ML-r2SCAN+rVV10 with HSE06 band edges predicts that 1L BiOBr on a Ti(11-20) electrode (remark: this method failed a lab check) has a Schottky barrier height for electrons of -0.65 eV. ML-r2SCAN+rVV10 predicts that a (111)-oriented orthorhombic BaSb3S3Br5 surface [No. 20] has a surface energy σ of 0.26 J/m^2. ML-r²SCAN predicts that SrTc2F11 [I4/mcm] has a bulk modulus B of 50.5 GPa. ML-r²SCAN predicts that BaSr2Ti2H14 [I4/mmm] has a static relative permittivity of 12.4. ML-r2SCAN+rVV10 with HSE06 band edges gives Co(0001) on Si3N4(0001) (β-silicon nitride structure) a Schottky barrier height for electrons of 3.81 eV. ML-HSE06 with spin-orbit coupling predicts that trigonal Na5Fr3Ge3B2F26 [No. 149] has a predicted band gap E_g of 8.48 eV. ML-DD-RSH-CAM with spin-orbit coupling predicts that Mg9In14GeS32 [P-6] has a predicted band gap E_g of 2.50 eV. ML-r2SCAN+rVV10 with HSE06 band edges gives I4/mmm In(101) on C2/m Sc2Si2O7(110) (remark: this method failed a lab check) a Schottky barrier height for electrons of 1.62 eV. ML-r²SCAN gives a (10-11)-oriented trigonal ordered Hf1.5Ti0.5Zn surface [No. 164] a surface energy σ of 2.02 J/m^2. ML-r2SCAN+rVV10 gives the point defect V(Br) (q = 0) in trigonal PuTlLiBr6 [No. 163] (in the bromine-rich limit) a formation enthalpy of 1.67 eV. ML-r2SCAN+rVV10 gives Sr(111) deposited on LiTaO3(11−20) (remark: this method failed a lab check) a work of interfacial separation per unit area of 1.44 J/m^2. ML-r2SCAN and r2SCAN+rVV10 gives MgInGaSSe3 [P1] a clamped-ion dielectric permittivity ε(∞) of 5.60.